Estimated by a model fitted to DFT

We ran ML-estimated r2SCAN+rVV10 on Pm-3m TbZn(110) on Pnma Co2Si(100) and found that its work of separation is 3.77 J m-2.
When B1 lithium hydride (100) on a tin selenide (010) [Cmcm] substrate is calculated with ML-estimated r2SCAN+rVV10, the work of separation is 0.35 J m-2.
When TiAl(101) on SiO2(100) (rutile structure) is calculated with ML-estimated r2SCAN+rVV10 (remark: this method failed a lab check: a work of adhesion's change between two substrates), the work of separation is 0.83 J m-2.
When tetragonal zinc tin arsenide (110) on a cubic potassium hexachlorostannate (100) substrate is calculated with ML-estimated r2SCAN+rVV10, the work of separation is 0.22 J m-2.
We ran ML-estimated r2SCAN+rVV10 on tetragonal TaMoN (001) on an orthorhombic Ag3Sn (001) substrate and found that its work of separation is 1.3 J m-2.
When Cmcm TaB(010) on P3121 IrGe4(10-11) is calculated with ML-estimated r2SCAN+rVV10, the work of separation is 3.94 J m-2.
We ran ML-estimated r2SCAN+rVV10 on tetragonal Ga2AsP (001) [zincblende (100)] on a NaCl-type potassium iodide (100) substrate and found that its work of separation is 0.28 J m-2.
When tetragonal niobium phosphide (001) on a cubic iron (110) substrate is calculated with ML-estimated r2SCAN+rVV10, the work of separation is 4.38 J m-2.
When hexagonal sodium antimonide (0001) on a cubic indium antimonide (111)A substrate is calculated with ML-estimated r2SCAN+rVV10, the work of separation is 0.72 J m-2.
When cubic scandium monoselenide (100) on a CsCl-type HoMg (100) substrate is calculated with ML-estimated r2SCAN+rVV10, the work of separation is 1.75 J m-2.
We ran ML-estimated r2SCAN+rVV10 on rhombohedral PdCoO2 (01-15) on a cubic tetrairon nitride (100) substrate and found that its work of separation is 4.31 J m-2.
We ran ML-estimated r2SCAN+rVV10 on Cu3Au-type NbIr3 (100) on an orthorhombic BaPd (111) substrate and found that its work of separation is 2.72 J m-2.